{"formula": "interface of Ga0.4375Al0.5625As with GaAs, pseudomorphic on InP(001)", "xc": "ML-HSE06+SOC", "remark": "this method failed a lab check", "VBM of Al0.5625Ga0.4375As relative to GaAs [eV]": -0.32}
{"formula": "interface of GaAs with Ge0.8125Si0.1875, pseudomorphic on Si(001)", "xc": "ML-HSE06+SOC", "remark": "this method failed a lab check", "VBM of GaAs relative to Si0.1875Ge0.8125 [eV]": -0.38}
{"formula": "interface of GaAs with ZnTe0.125Se0.875, pseudomorphic on Ge(110)", "xc": "ML-HSE06+SOC", "remark": "this method failed a lab check", "VBM of GaAs relative to ZnSe0.875Te0.125 [eV]": 0.68}
{"formula": "interface of In0.125Ga0.875As0.625P0.375 with In0.625Ga0.375As0.0625P0.9375, pseudomorphic on GaAs0.6875Sb0.3125(001)", "xc": "ML-HSE06+SOC", "remark": "this method failed a lab check", "VBM of In0.125Ga0.875As0.625P0.375 relative to In0.625Ga0.375As0.0625P0.9375 [eV]": 0.34}
{"formula": "interface of In0.125Ga0.875As0.75P0.25 with Hg0.25Cd0.75S0.4375Se0.5625, pseudomorphic on InP(110)", "xc": "ML-HSE06+SOC", "remark": "this method failed a lab check", "VBM of In0.125Ga0.875As0.75P0.25 relative to Hg0.25Cd0.75S0.4375Se0.5625 [eV]": 0.74}
{"formula": "In0.125Al0.875Sb/GaAs0.8125P0.1875 on InP(001)", "xc": "ML-HSE06+SOC", "remark": "this method failed a lab check", "VBM of In0.125Al0.875Sb relative to GaAs0.8125P0.1875 [eV]": 0.38}
{"formula": "interface of ZnTe with In0.1875Al0.8125As0.8125Sb0.1875, pseudomorphic on InP(001)", "xc": "ML-HSE06+SOC", "remark": "this method failed a lab check", "VBM of ZnTe relative to In0.1875Al0.8125As0.8125Sb0.1875 [eV]": 0.24}
{"formula": "Si/In0.0625Al0.9375As0.9375Sb0.0625 on Si(001)", "xc": "ML-HSE06+SOC", "remark": "this method failed a lab check", "VBM of Si relative to In0.0625Al0.9375As0.9375Sb0.0625 [eV]": -0.19}
{"formula": "interface of Ga0.125In0.875As with GaSb0.5As0.5, pseudomorphic on InAs(001)", "xc": "ML-HSE06+SOC", "remark": "this method failed a lab check", "VBM of In0.875Ga0.125As relative to GaAs0.5Sb0.5 [eV]": -0.42}
{"formula": "interface of Al0.5In0.5As with In0.1875Al0.8125As0.1875Sb0.8125, pseudomorphic on Hg0.4375Mg0.5625Se(001)", "xc": "ML-HSE06+SOC", "remark": "this method failed a lab check", "VBM of In0.5Al0.5As relative to In0.1875Al0.8125As0.1875Sb0.8125 [eV]": -0.55}
{"formula": "Al0.9375Ga0.0625As/AlP0.625Sb0.375 on GaAs(110)", "xc": "ML-HSE06+SOC", "remark": "this method failed a lab check", "VBM of Al0.9375Ga0.0625As relative to AlP0.625Sb0.375 [eV]": -0.49}
{"formula": "In0.5625Al0.4375P/In0.125Ga0.875As0.125Sb0.875 on InAs(001)", "xc": "ML-HSE06+SOC", "remark": "this method failed a lab check", "VBM of In0.5625Al0.4375P relative to In0.125Ga0.875As0.125Sb0.875 [eV]": -0.91}